Compound, Space group, System, Theory, Remark, Result
"Si0.223B0.713C0.064:H glass (6 at.% H, ρ = 2.463 g/cm³)", -, -, ML-r2SCAN+rVV10, a learned potential made the glass, E_form 0.27 eV/atom
OsCd3Hg8O8S4, "Cm, no. 8", -, ML-r2SCAN+rVV10, -, modulus of rigidity 10.3 GPa
"Ge–Sb–Se glass (40 at.% Ge, 33 at.% Sb and 27 at.% Se)", -, -, ML-r2SCAN with HSE06's shift, a learned potential made the glass; this method failed a lab check, predicted band gap energy by the Tauc method 0.32 eV
Pd6La2BSb, "R-3m, no. 166", -, ML-r2SCAN, -, enthalpy of formation -0.75 eV/atom
Sc4PbN3, "P63/mmc, no. 194", "neutral nitrogen vacancy, N-rich regime", ML-r2SCAN, -, formation energy E_f 4.53 eV
Mg2Lu3P4, "R-3m, no. 166", -, ML-PBEsol, -, modulus of rigidity 57 GPa
(10-11)-oriented MnPb2TeO6 surface, "R-3, no. 148", -, an ML model of the study of adsorption in HSE06+D4 (starting from r2SCAN's structures), -, ΔE_ads(OH) at the HSE06-D4 level 0.70 eV
C15H13F, Cc, O on F's site, ML-HSE06, further charges may be stable, trap level Et − Ev (0/+1) 0.01 eV
AlN(0001) covered by LaRh3, -, -, ML-r2SCAN, -, γ_int 1.55 J/m²
HfBeAs2, "R-3m, no. 166", -, ML-r2SCAN, -, modulus of rigidity 45.1 GPa
As(0001) contact to WSi2N4 monolayer, -, -, ML-r2SCAN+rVV10, -, Wad (unrelaxed) 0.27 J/m²
Ga2AlSb3, "Cc, no. 9", interstitial gallium, ML-HSE06, further charges may be stable, trap level Et − Ev (0/+1) 1.22 eV
Fdd2 Au2O3(010) on P21/c Bi2O3(10-1), -, -, ML-r2SCAN+rVV10, this method failed a lab check, work of interfacial separation 1.36 J/m²
largely disordered AgPb on amorphous HfO2, -, -, ML-r2SCAN, a learned potential made the glass, W_sep (unrelaxed) 0.34 J/m²
"Ga–Ge–Te glass (28 at.% Ga, 17 at.% Ge and 55 at.% Te)", -, -, ML-r2SCAN+rVV10, a learned potential made the glass, E_form -0.17 eV/atom
Pb2O(AsO4), C2/c, -, ML-r2SCAN+U, -, bulk modulus 54 GPa
monolayer TiS3 on VTe2, -, -, ML-r2SCAN+rVV10, -, Wad (unrelaxed) 0.31 J/m²
amorphous SiO2/HfO2 gate stack with 10.9×10¹⁴ cations/cm² in its BO_x dipole layer, -, -, ML-r2SCAN, a learned potential made the glass; this method failed a lab check; the HfO2 is largely crystalline, shift in threshold voltage -0.140 V
Ir(001) on NaTaO3(120), -, -, ML-r2SCAN+rVV10 with HSE06 band edges, -, n-type SBH 0.86 eV
Nb3YO6, "P63/mcm, no. 193", -, ML-HSE06, -, predicted band gap 1.96 eV
crystalline HfZrC2 on a-Al2O3, -, -, ML-r2SCAN, a learned potential made the glass; this method failed a lab check, WF_eff 4.47 eV
Sr(111) on Ta2O5(100), -, -, ML-r2SCAN+rVV10 with HSE06 band edges, -, n-type SBH 0.41 eV
(01-12)-oriented SnCaF6 surface, "R-3m, no. 166", -, ML-r2SCAN, -, ionization potential (IP) 9.94 eV
Tc2HgYO8, "P-3m1, no. 164", -, ML-HSE06, -, predicted band gap 0.00 eV